Properties predicted by machine learning for known or invented materials (not first-principles results).

According to ML-r2SCAN meta-GGA, a film of ScAg on Ge(110) has an interface energy of -0.97 J/m².
At the ML-r2SCAN meta-GGA level, a film of Ti₂Pd₃ on GaN(0001) shows an interface energy of 0.69 J/m².
At the ML-r2SCAN meta-GGA level, a film of TaCr₂ on AlP(001) shows an interface energy of 1.16 J/m².
At the ML-r2SCAN meta-GGA level, a film of PdTe₂ on α-Ga₂O₃(0001) shows an interface energy of 1.28 J/m².
According to ML-r2SCAN meta-GGA, a film of OsO₂ on Si(110), with Se segregated at the interface has an interface energy of -4.54 J/m².
At the ML-r2SCAN meta-GGA level, a film of LaPd₅ on Si(001), with Se segregated at the interface shows an interface energy of -0.96 J/m².
At the ML-r2SCAN meta-GGA level, a film of MoNi₃ on GaN(101̄0) shows an interface energy of 2.01 J/m².
At the ML-r2SCAN meta-GGA level, a film of AuAl₂ on GaN(0001̄) shows an interface energy of 0.97 J/m².
According to ML-r2SCAN meta-GGA, a film of ZrRu on InAlAs₂(001) has an interface energy of 0.60 J/m².
According to ML-r2SCAN meta-GGA, Zr5Si3 on AlGaSb2(110) has an interface energy of 0.72 J/m².
At the ML-r2SCAN meta-GGA level, a film of HfOs on BeTe(001) shows an interface energy of 1.27 J/m².
At the ML-r2SCAN meta-GGA level, a film of Ta₃B₄ on In₂AsP(001) shows an interface energy of 1.45 J/m².